1. HfScH3C6N8 (P-3m1, trigonal): ML-r2SCAN+rVV10 hole mass 2.3 m0
2. Rb2MgNiH6 (P-3m1, trigonal): ML-DFT (r2SCAN) hole mass 2.7 m0
3. Rb2K2P2O7 (Cc, monoclinic): ML-DFT (r2SCAN) hole mass 19 m0
4. HfPbS2O (P21212, orthorhombic): ML-DFT (r2SCAN) hole mass 0.8 m0
5. ZnH2P2O7 (C2/c): ML-DFT (r2SCAN) hole mass 5 m0
6. Na2GeI2Br2 (I4/mmm): ML-r2SCAN+rVV10 hole mass 0.24 m0
7. MgH4Se2Br2 (Im-3m, cubic): ML-r2SCAN+rVV10 hole mass 1.2 m0
8. CuS2Cl6 (P-1, triclinic): ML-r2SCAN+rVV10 hole mass 6 m0